Rough figures, taken from calculations and perturbed at random

approximate HSE06 run on monoclinic HfO2 [P21/c], nearest-neighbour configuration of one Nb atom in place of a host Hf atom and the Sc-on-Hf substitution finished: ε(-1/-2) above the valence band maximum = 4.53 eV
approximate HSE06 run on C [Fd-3m], first-neighbour pair formed by O at a site normally held by C and a single As atom replacing C (remark: As_C–O_C(0) has rearranged away from the named sites) finished: E(+1/0) − E_VBM = 1.67 eV